{"compound": "Te3Ir3Pd2As", "space_group": "P-62m", "method": "ML-DFT-r2SCAN", "speed of sound (transverse waves) [km s⁻¹]": 1.82}
{"compound": "La3PtS2", "space_group": "I4/mmm", "method": "ML-r²SCAN+rVV10", "speed of sound (transverse waves) [km s⁻¹]": 2.15}
{"compound": "BaGaON", "space_group": "Pca2_1", "method": "ML-DFT-r2SCAN", "speed of sound (transverse waves) [km s⁻¹]": 2.60}
{"compound": "La4BTe2O", "space_group": "Pnma", "method": "ML-r²SCAN+rVV10", "speed of sound (transverse waves) [km s⁻¹]": 2.35}
{"compound": "Mn6OF11", "space_group": "Amm2", "method": "ML-r²SCAN+U", "speed of sound (transverse waves) [km s⁻¹]": 2.76}
{"compound": "Ca3Hf4Ga3P3Rh2", "space_group": "P4/nmm", "method": "ML-DFT-r2SCAN", "speed of sound (transverse waves) [km s⁻¹]": 2.64}
{"compound": "SrAuZnGa2", "space_group": "Imm2", "method": "ML-DFT-r2SCAN", "speed of sound (transverse waves) [km s⁻¹]": 1.93}
{"compound": "Ru3Zn", "space_group": "R-3m", "method": "ML-DFT-r2SCAN", "speed of sound (transverse waves) [km s⁻¹]": 3.28}
{"compound": "Bi5U3O8", "space_group": "R-3m", "method": "ML-DFT-r2SCAN", "speed of sound (transverse waves) [km s⁻¹]": 1.66}
{"compound": "Mn2Si3Ni2Ge", "space_group": "P3_121", "method": "ML-DFT-r2SCAN", "speed of sound (transverse waves) [km s⁻¹]": 3.71}
{"compound": "LaZn2As2", "space_group": "I4/mmm", "method": "ML-DFT-r2SCAN", "speed of sound (transverse waves) [km s⁻¹]": 1.92}
{"compound": "YLiOSe", "space_group": "P4/nmm", "method": "ML-DFT-r2SCAN", "speed of sound (transverse waves) [km s⁻¹]": 2.92}
{"compound": "Ba3RhGe3", "space_group": "Imm2", "method": "ML-DFT-r2SCAN", "speed of sound (transverse waves) [km s⁻¹]": 1.69}
{"compound": "Y2Sc3V30Te5", "space_group": "P1", "method": "ML-DFT-r2SCAN", "speed of sound (transverse waves) [km s⁻¹]": 2.75}
{"compound": "Mn2RhN", "space_group": "R-3m", "method": "ML-DFT-r2SCAN", "speed of sound (transverse waves) [km s⁻¹]": 3.34}
{"compound": "ZrVTe", "space_group": "P-3m1", "method": "ML-DFT-r2SCAN", "speed of sound (transverse waves) [km s⁻¹]": 2.16}
{"compound": "Nd2Pt2In", "space_group": "P4/mbm", "method": "ML-DFT-r2SCAN", "speed of sound (transverse waves) [km s⁻¹]": 1.78}
{"compound": "La2Ga2Al5", "space_group": "P4/mmm", "method": "ML-DFT-r2SCAN", "speed of sound (transverse waves) [km s⁻¹]": 3.30}
{"compound": "V5Si3N", "space_group": "P63/mcm", "method": "ML-DFT-r2SCAN", "speed of sound (transverse waves) [km s⁻¹]": 5.11}
{"compound": "Hf3TcTeSeS6", "space_group": "Cmcm", "method": "ML-r²SCAN+rVV10", "speed of sound (transverse waves) [km s⁻¹]": 1.97}
{"compound": "Ba3La2Ga9Co6C5", "space_group": "Pmmn", "method": "ML-DFT-r2SCAN", "speed of sound (transverse waves) [km s⁻¹]": 2.67}
{"compound": "FrBaSr2CuIrO8", "space_group": "P1", "method": "ML-DFT-r2SCAN", "speed of sound (transverse waves) [km s⁻¹]": 2.14}
{"compound": "Na4Cu3OF6", "space_group": "R3m", "method": "ML-DFT-r2SCAN", "speed of sound (transverse waves) [km s⁻¹]": 2.29}
{"compound": "Y8Ge3S5", "space_group": "R-3m", "method": "ML-r²SCAN+rVV10", "speed of sound (transverse waves) [km s⁻¹]": 3.38}